Compound  Functional  Remark  Result
AlAs1−xSbx (x = 0.75)/GaAs1−xSbx (x = 0.875) heterojunction, coherently strained to (110)-oriented GaAs  ML-HSE06 + SOC  this method failed a lab check  valence band discontinuity ΔE_v (positive if higher in AlAs0.25Sb0.75) -0.56 eV
Ge/Si0.28125Ge0.71875 on Ge(110)  ML-HSE06 + SOC  this method failed a lab check  valence band discontinuity ΔE_v (positive if higher in Ge) 0.19 eV
GaAs1−xSbx (x = 0.625)/In0.25Al0.75As0.75P0.25 heterojunction, coherently strained to (001)-oriented InP  ML-HSE06 + SOC  this method failed a lab check  valence band discontinuity ΔE_v (positive if higher in GaAs0.375Sb0.625) 0.90 eV
In0.1875Al0.25Ga0.5625As/GaAs0.3125P0.6875 on In0.3125Ga0.6875As(110)  ML-HSE06 + SOC  this method failed a lab check  valence band discontinuity ΔE_v (positive if higher in In0.1875Al0.25Ga0.5625As) 0.00 eV
Al0.4375Ga0.5625Sb/InAs0.875P0.125 on InP0.625Sb0.375(001)  ML-HSE06 + SOC  this method failed a lab check  valence band discontinuity ΔE_v (positive if higher in Al0.4375Ga0.5625Sb) 0.41 eV
AlxGa1−xAs (x = 0.3125)/Zn0.4375Cd0.1875Mg0.375S0.625Se0.375 heterojunction, coherently strained to (001)-oriented GaAs  ML-HSE06 + SOC  this method failed a lab check  valence band discontinuity ΔE_v (positive if higher in Al0.3125Ga0.6875As) 1.44 eV
HgxCd1−xTe (x = 0.6875)/ZnxCd1−xTe (x = 0.4375) heterojunction, coherently strained to (001)-oriented CdTe  ML-HSE06 + SOC  this method failed a lab check  valence band discontinuity ΔE_v (positive if higher in Hg0.6875Cd0.3125Te) 0.26 eV
Si1−xSnx (x = 0.03125)/Ge1−xSnx (x = 0.0625) heterojunction, coherently strained to (001)-oriented Si0.75Ge0.25  ML-HSE06 + SOC  this method failed a lab check  valence band discontinuity ΔE_v (positive if higher in Si0.96875Sn0.03125) -1.02 eV
ZnxMg1−xSe (x = 0.5)/In0.375Al0.625As0.125P0.875 heterojunction, coherently strained to (001)-oriented ZnSe  ML-HSE06 + SOC  this method failed a lab check  valence band discontinuity ΔE_v (positive if higher in Zn0.5Mg0.5Se) -0.65 eV
Si0.96875Ge0.03125/AlAs0.6875P0.3125 on Ge(110)  ML-HSE06 + SOC  this method failed a lab check  valence band discontinuity ΔE_v (positive if higher in Si0.96875Ge0.03125) 0.61 eV
GaAs1−xSbx (x = 0.6875)/In0.1875Al0.8125As0.75Sb0.25 heterojunction, coherently strained to (001)-oriented In0.0625Al0.9375P  ML-HSE06 + SOC  this method failed a lab check  valence band discontinuity ΔE_v (positive if higher in GaAs0.3125Sb0.6875) 0.84 eV
AlxGa1−xN (x = 0.0625)/MgxZn1−xO (x = 0.0625) heterojunction, coherently strained to (0001)-oriented AlN  ML-HSE06 + SOC  this method failed a lab check  valence band discontinuity ΔE_v (positive if higher in Al0.0625Ga0.9375N) -0.12 eV
AlxGa1−xAs (x = 0.5625)/InxAl1−xP (x = 0.5) heterojunction, coherently strained to (001)-oriented Al0.5625Ga0.4375As  ML-HSE06 + SOC  this method failed a lab check  valence band discontinuity ΔE_v (positive if higher in Al0.5625Ga0.4375As) 0.46 eV
InP/Al0.0625Ga0.9375As0.75Sb0.25 heterojunction, coherently strained to (001)-oriented AlSb  ML-HSE06 + SOC  this method failed a lab check  valence band discontinuity ΔE_v (positive if higher in InP) -0.62 eV
Al0.5Ga0.5As0.75P0.25/In0.1875Al0.75Ga0.0625As0.5Sb0.5 heterojunction, coherently strained to (110)-oriented InP  ML-HSE06 + SOC  this method failed a lab check  valence band discontinuity ΔE_v (positive if higher in Al0.5Ga0.5As0.75P0.25) -0.33 eV
CdxMg1−xS (x = 0.3125)/HgxZn1−xS (x = 0.3125) heterojunction, coherently strained to (001)-oriented GaAs  ML-HSE06 + SOC  this method failed a lab check  valence band discontinuity ΔE_v (positive if higher in Cd0.3125Mg0.6875S) -0.86 eV
Si1−xGex (x = 0.53125)/Si0.09375Ge0.8125Sn0.09375 heterojunction, coherently strained to (110)-oriented Si  ML-HSE06 + SOC  this method failed a lab check  valence band discontinuity ΔE_v (positive if higher in Si0.46875Ge0.53125) -0.61 eV
GaAs0.8125P0.1875/In0.0625Al0.9375As0.5P0.5 on GaAs(001)  ML-HSE06 + SOC  this method failed a lab check  valence band discontinuity ΔE_v (positive if higher in GaAs0.8125P0.1875) 0.66 eV
In0.1875Al0.4375Ga0.375As0.375Sb0.625/InAs1−xPx (x = 0.3125) heterojunction, coherently strained to (110)-oriented InAs  ML-HSE06 + SOC  this method failed a lab check  valence band discontinuity ΔE_v (positive if higher in In0.1875Al0.4375Ga0.375As0.375Sb0.625) 0.38 eV
AlxGa1−xSb (x = 0.875)/In0.4375Al0.5625As0.5Sb0.5 heterojunction, coherently strained to (001)-oriented AlSb  ML-HSE06 + SOC  this method failed a lab check  valence band discontinuity ΔE_v (positive if higher in Al0.875Ga0.125Sb) 0.09 eV
AlxGa1−xN (x = 0.8125)/In0.0625Al0.3125Ga0.625N heterojunction, coherently strained to (0001)-oriented Al0.5Ga0.5N  ML-HSE06 + SOC  this method failed a lab check  valence band discontinuity ΔE_v (positive if higher in Al0.8125Ga0.1875N) -0.47 eV
In0.4375Ga0.5625As0.6875P0.3125/In0.3125Al0.25Ga0.4375As0.1875P0.8125 heterojunction, coherently strained to (001)-oriented InP  ML-HSE06 + SOC  this method failed a lab check  valence band discontinuity ΔE_v (positive if higher in In0.4375Ga0.5625As0.6875P0.3125) 0.19 eV
In0.375Al0.375Ga0.25N/In0.1875Al0.625Ga0.1875N heterojunction, coherently strained to (0001)-oriented AlN  ML-HSE06 + SOC  this method failed a lab check  valence band discontinuity ΔE_v (positive if higher in In0.375Al0.375Ga0.25N) 0.43 eV
GaAs1−xPx (x = 0.6875)/GaAs1−xSbx (x = 0.3125) heterojunction, coherently strained to (110)-oriented GaP  ML-HSE06 + SOC  this method failed a lab check  valence band discontinuity ΔE_v (positive if higher in GaAs0.3125P0.6875) -1.01 eV